Output of a DFT surrogate for materials that may not exist.

[an ML model of the study of a defect (r²SCAN+rVV10, against HSE06's band edges)] tin sesquioxide (Sn₂O₃) (#148), H interstitial defect (remark: further charges may be stable): formation energy of the defect with the Fermi level at mid-gap, under growth conditions that favour it = 1.55 eV
[an ML model of a dielectric-dependent hybrid + spin-orbit coupling] Sr0.5Pb0.5SnO3/Ba0.5Pb0.5TiO3 on LaScO3(001) (remark: this method failed a lab check): VBO (Sr₀.₅Pb₀.₅SnO₃ − Ba₀.₅Pb₀.₅TiO₃) = -0.30 eV